Machine-learning estimates (not calculations):

formula & symmetry & system & theory & work function φ [eV] \\
\hline
Ir$_{2}$LaZnZr (211) surface & I$\bar{4}$m2 & - & ML-DFT-r2SCAN & 3.36 \\
MgPtGa2 & Cmcm & (021) surface & ML-DFT-r2SCAN & 3.86 \\
Au$_{2}$LaSb$_{2}$ (001) surface & P2$_{1}$/m & - & ML-r2SCAN+rVV10 & 4.54 \\
Sc2MoC3 & Pbam & (100) surface & ML-DFT-r2SCAN & 3.76 \\